# ML estimates for real and hypothetical materials (not simulated directly)

1. ZnGeN2 (I-42d), (116) surface: ML-r²SCAN surface energy 2.27 J/m²
2. Ba6As2PO (P21/c), (001) surface: ML-GGA-PBEsol surface energy 0.43 J/m²
3. LaPd3 (R-3m), (01-15) surface: ML-r²SCAN surface energy 1.29 J/m²
4. InGaVF6 (P312), (2-1-12) surface: ML-r²SCAN+U surface energy 0.33 J/m²
5. Zr3VNi4Pb4 (P-43m), (311) surface: ML-r²SCAN surface energy 1.64 J/m²
6. Tl3SbS3 (Cm), (100) surface: ML-r²SCAN+rVV10 surface energy 0.27 J/m²
7. Mo3S (P6222), (11-21) surface: ML-r²SCAN surface energy 1.59 J/m²
8. CrAs2 (C2/m), (001) surface: ML-r²SCAN surface energy 0.74 J/m²